{"formula": "orthorhombic PbBi2Sb2O9", "sg": "Cmc2_1, no. 36", "case": "300 K", "xc": "ML-DFT (r2SCAN)", "isotopically pure lattice thermal conductivity [W/(m K)]": 1.4}